Compound	Space group	Method	Result
triclinic GeMnRu$_{2}$Pt$_{2}$Al$_{2}$	#1	ML-r2SCAN	permittivity at 633 nm (ε2) 20.8
tetragonal LaCr$_{2}$P$_{2}$	#139	ML-r2SCAN	absorption of a small sphere in water (700 to 1350 nm) 6.27 μm²/μm³
Sn3Se2I2	C2/m	ML-r²SCAN+rVV10	Debye temperature of the mean phonon frequency 167 K
Ga2BiAu2	P-3m1	ML-r2SCAN	lowest plasmon 11.9 eV